Estimated by a model fitted to DFT

According to ML-predicted HSE06, interstitially diffusing F, q = +1 in Sc2O3 (bixbyite) has a migration barrier of 2.77 eV.

At the ML-HSE06 level, the 1NN complex of a single Se atom replacing O with a single La atom replacing Hf in monoclinic HfO2 (P21/c) shows a complex binding energy for total charge -1 of 0.4 eV.